Estimates for ideal, clean interfaces

LiC(101) on NaLuS<sub>2</sub>(10-14) by ML-predicted r²SCAN+rVV10 -> work of separation 0.7 J/m²
Fm-3m Fe3Al(100) on P63/mmc Dy(10-10) by ML-predicted r²SCAN+rVV10 -> work of separation 3.15 J/m²
VN(100) on ZrTe<sub>2</sub>(0001) by ML-predicted r²SCAN+rVV10 -> work of separation 0.71 J/m²
GaAs(100) on PdS<sub>2</sub>(001) by ML-predicted r²SCAN+rVV10 -> work of separation 0.52 J/m²
ZrAl<sub>3</sub>(001) on MoC(10-10) by ML-predicted r²SCAN+rVV10 -> work of separation 4.57 J/m²
NiAl(110) deposited on NiGe(011) by ML-predicted r²SCAN+rVV10 (remark: this method has passed no lab check, and failed one on pairs that react) -> work of separation 2.55 J/m²
TaSb<sub>2</sub>(20-1) on TiSb<sub>2</sub>(112) by ML-predicted r²SCAN+rVV10 -> work of separation 1.23 J/m²
BaAg<sub>5</sub>(10-10) on ZrN(100) by ML-predicted r²SCAN+rVV10 -> work of separation 1.46 J/m²
Rh(100) on Nb<sub>4</sub>O<sub>5</sub>(101) by ML-predicted r²SCAN+rVV10 -> work of separation 2.95 J/m²
Al(110) on Cu<sub>3</sub>VSe<sub>4</sub>(110) by ML-predicted r²SCAN+rVV10 (remark: this method failed a lab check: work of separation) -> work of separation 1 J/m²
Fm-3m PrH2(111) on P42/mnm MgSb2O6(001) by ML-predicted r²SCAN+rVV10 (remark: this method failed a lab check: work of separation) -> work of separation 3.79 J/m²
Nb<sub>5</sub>Si<sub>3</sub>(110) on CrB(010) by ML-predicted r²SCAN+rVV10 -> work of separation 4.42 J/m²